Crystal & Symmetry & System & Method & Remark & Result \\
\hline
monolayer phosphorene on PdTe2 & - & - & ML-r2SCAN+rVV10 & - & ideal work of separation (unrelaxed) 0.33 J m-2 \\
Cu2SbTe2 & No. 62 & - & ML-r2SCAN+rVV10, quasi-harmonic to first order & - & average linear CTE at 300 K (r2SCAN) 15.6 10⁻⁶/K \\
Y5S6 & P-3m1 & (0001) surface & ML-RPBE & - & RPBE ΔE_ads(*N) 0.53 eV \\
HfSc4Nb9C8N4(11-28) slab & No. 194 & - & ML-DFT (r2SCAN) & - & E_vac − E_F 3.62 eV \\
SrCuNi & No. 194 & - & ML-r2SCAN+rVV10 & - & G 27.1 GPa \\
Co8ZnSi2(123) slab & No. 71 & - & ML-RPBE & - & RPBE ΔE_ads(*N) -0.38 eV \\
junction between GaAs0.875Sb0.125 and In0.625Ga0.375As0.625Sb0.375, (001) orientation, at the in-plane lattice constant of InP & - & - & ML-HSE06 + SOC & this method failed a lab check & VBM of GaAs0.875Sb0.125 relative to In0.625Ga0.375As0.625Sb0.375 -0.25 eV \\
Li7AcZr2N6 & No. 162 & neutral nitrogen vacancy, N-rich chemical potentials & ML-DFT (r2SCAN) & - & formation enthalpy 3.97 eV \\
TlGaSe2 & I-4m2 & - & ML-hybrid DFT (HSE06) & - & predicted energy band gap 1.11 eV \\
Cs3Ba2NpO6(60-1) slab & No. 12 & from the bulk band edges & ML-hybrid DFT (HSE06) & - & ionisation energy 2.74 eV \\
Sn6TiO8 & No. 186 & - & ML-DFT (r2SCAN) & - & valence-band hole effective mass 1.84 m_e \\
non-crystalline Hf–Ge–Y–O (24.2 at.% Hf, 7.7 at.% Ge, 1.7 at.% Y and 66.4 at.% O) & - & - & ML-r2SCAN+rVV10 & a learned potential made the glass & density 8.07 g/cm^3 \\
HgCd2S3 & No. 43 & - & ML-hybrid DFT (HSE06) & - & high-frequency dielectric constant ε_∞ 5.90 \\
NiPdAu2 & R3m & - & ML-hybrid DFT (HSE06) & - & predicted energy band gap 0.00 eV \\
amorphous Ge37S38Te25 & - & - & ML-DFT (r2SCAN) & a learned potential made the glass & low-frequency dielectric constant 13.5 \\
ErBi/AlN (0001) Schottky junction & - & - & ML-r2SCAN with HSE06 band edges & this method failed a lab check; 4f levels left out & Schottky barrier to the conduction band 2.27 eV \\
Ag3Mg3CuGa2 & No. 189 & neutral magnesium vacancy, Mg-rich chemical potentials & ML-DFT (r2SCAN) & - & formation enthalpy 1.11 eV \\
La2GeC & No. 11 & - & ML-DFT (r2SCAN) & - & B_0 61 GPa \\
junction between Sr0.5Pb0.5Sn0.75Ti0.25O3 and AgNbO3, (001) orientation, at the in-plane lattice constant of SrTiO3 & - & - & an ML model of a dielectric-dependent hybrid + SOC & this method failed a lab check & VBM of Sr0.5Pb0.5Sn0.75Ti0.25O3 relative to AgNbO3 -0.02 eV \\
Sc2Co2ReIn(110) slab & No. 123 & - & ML-DFT (PBEsol) & - & surface energy per unit area 1.79 J m-2 \\
Mo2S3/β-Ga2O3 (001) Schottky junction & - & - & ML-DFT (r2SCAN) & - & γ_int 1.29 J m-2 \\
Zr3Si2/β-Ga2O3 (-201) Schottky junction & - & - & ML-DFT (r2SCAN) & - & γ_int -3.02 J m-2 \\
amorphous Si82B18 oxynitride with 44% N & - & - & ML-DFT (r2SCAN) & a learned potential made the glass & low-frequency dielectric constant 5.40 \\
Tl2AgPdF6 & No. 87 & - & ML-DFT (r2SCAN) & - & formation energy from the elements -1.66 eV/atom \\